Surrogate-model predictions

Q: What does estimated r²SCAN+rVV10 give for Pm-3m YAg(110) on I41/amd Mo2N(101)?
A: The work of separation is 3.16 J/m².

Q: What does estimated r²SCAN+rVV10 give for the Ta2Si(101)/Zr5Si3(10-11) interface?
A: The work of separation is 4.21 J/m².

Q: What does estimated r²SCAN+rVV10 give for the In(101)/Ta2Se(001) interface?
A: The work of separation is 0.55 J/m².

Task: estimate the estimated r²SCAN+rVV10 result for the B6P(01-12)/LiNbO2(0001) interface.
Answer: work of separation 0.88 J/m²